monoclinic PbKRbO₃ in P2₁/m, no. 11 by ML-DFT-r2SCAN => r2SCAN electronic dielectric constant 3.44
orthorhombic Al₄ScLuH₂O₁₀ in Pmc2₁, no. 26 by ML-DFT-r2SCAN => r2SCAN electronic dielectric constant 3.51
rhombohedral CdSiSb₂ in R3, no. 146 by ML-HSEsol => ε_∞ 14.0
tetragonal Sr₃SiO₅ in I4/mcm, no. 140 by ML-DFT-HSE06 => ε_∞ 3.12
monoclinic ScSb₁₅O₂₄ in Pm, no. 6 by ML-r²SCANh => ε_∞ 4.59
monoclinic Zn₇GeF₁₆ in C2, no. 5 by ML-DFT-r2SCAN => r2SCAN electronic dielectric constant 2.53
Ag3IrTe2 in I4132 by ML-DFT-r2SCAN => ε_∞ 19.6
monoclinic Y₂SiO₅ in C2/c, no. 15 by ML-DFT-HSE06 => ε_∞ 3.13
Cd3NI3 in Pm by ML-r²SCANh => ε_∞ 4.71
rhombohedral RhBiO₃ in R3m, no. 160 by ML-PBEsol+U => ε_∞ 11.7
tetragonal Mg₂SrP₂ in I4/mmm, no. 139 by ML-DFT-HSE06 => ε_∞ 7.32
trigonal YGeSbO₆ in P312, no. 149 by ML-DFT-r2SCAN => ε_∞ 3.66